ML estimates

SrHBr(001) on top of GaAs(111)B
functional: ML-r2SCAN+rVV10 with HSE06 band edges
valence offset (film less substrate): -2.27 eV

Pnma YScO3(110) on Fddd Ag2SO4(111)
functional: ML-r2SCAN+rVV10 with HSE06 band edges
valence offset (film less substrate): 0.35 eV

BeO(101̄0) on top of Zr₃GeO₈(001)
functional: ML-r2SCAN+rVV10 with HSE06 band edges
valence offset (film less substrate): 0.32 eV

GaP(110) on top of hexagonal MoTe₂(0001), lattice match 2
functional: ML-r2SCAN+rVV10 with HSE06 band edges
valence offset (film less substrate): -0.55 eV

Pm-3m RbCaF3(100) on P4/nmm BaHfN2(001)
functional: ML-r2SCAN+rVV10 with HSE06 band edges
valence offset (film less substrate): -5.64 eV

BaSnO₃(100) on top of CsCl(110), lattice match 3
functional: ML-r2SCAN+rVV10 with HSE06 band edges
valence offset (film less substrate): 0.73 eV

Pmc21 ScAlN2(110) [wurtzite (10-10)] on Cmcm CaPtO3(010)
functional: ML-r2SCAN+rVV10 with HSE06 band edges
valence offset (film less substrate): 0.93 eV

R-3m RbSmO2(10-14) on P41212 SiO2(001)
functional: ML-r2SCAN+rVV10 with HSE06 band edges
remark: 4f levels left out
valence offset (film less substrate): 2.62 eV

MgSe(100) on top of SrMg₂Bi₂(101̄1)
functional: ML-r2SCAN+rVV10 with HSE06 band edges
valence offset (film less substrate): -2.21 eV

Rb₂TeCl₆(110) on top of Ba₅Ta₄O₁₅(0001)
functional: ML-r2SCAN+rVV10 with HSE06 band edges
valence offset (film less substrate): -0.62 eV

R-3 Ba2BiSbO6(10-11) on P63/mmc MoTe2(0001)
functional: ML-r2SCAN+rVV10 with HSE06 band edges
valence offset (film less substrate): 0.54 eV

Ca₃Ti₂O₇(110) on top of HfSe₃(001)
functional: ML-r2SCAN+rVV10 with HSE06 band edges
valence offset (film less substrate): -0.99 eV

WO₃(001) on top of ZnTe(100), lattice match 2
functional: ML-r2SCAN+rVV10 with HSE06 band edges
valence offset (film less substrate): -2.42 eV

I4/mmm K2MgH4(001) on Pnma BaSi2O5(100)
functional: ML-r2SCAN+rVV10 with HSE06 band edges
valence offset (film less substrate): 2.43 eV

BeO₂H₂(011) on top of CaCO₃(0001)
functional: ML-r2SCAN+rVV10 with HSE06 band edges
valence offset (film less substrate): -1.06 eV

SrSiO₃(101̄) on top of PdF₄(100)
functional: ML-r2SCAN+rVV10 with HSE06 band edges
valence offset (film less substrate): 0.78 eV

ZnSiN₂(010) on top of Ba₃SiO₅(110)
functional: ML-r2SCAN+rVV10 with HSE06 band edges
valence offset (film less substrate): 0.29 eV

BeO(101̄0) on top of Bi₂Al₄O₉(100)
functional: ML-r2SCAN+rVV10 with HSE06 band edges
valence offset (film less substrate): -2.87 eV

Fm-3m NaCl(110) on R-3m RbPrSe2(10-11)
functional: ML-r2SCAN+rVV10 with HSE06 band edges
remark: 4f levels left out
valence offset (film less substrate): -2.80 eV

NaBr(100) on top of Ga₂Te₅(121)
functional: ML-r2SCAN+rVV10 with HSE06 band edges
valence offset (film less substrate): -1.76 eV

ZrOS(100) on top of AgGaTe₂(101)
functional: ML-r2SCAN+rVV10 with HSE06 band edges
valence offset (film less substrate): -1.62 eV

NaBr(100) on top of RbLuSe₂(0001), lattice match 2
functional: ML-r2SCAN+rVV10 with HSE06 band edges
valence offset (film less substrate): -4.82 eV

RbO(011) on top of Bi₂Se₃(0001)
functional: ML-r2SCAN+rVV10 with HSE06 band edges
valence offset (film less substrate): 0.46 eV

F-43m TiNiSn(110) on Cmc21 Si2N2O(110)
functional: ML-r2SCAN+rVV10 with HSE06 band edges
valence offset (film less substrate): 2.38 eV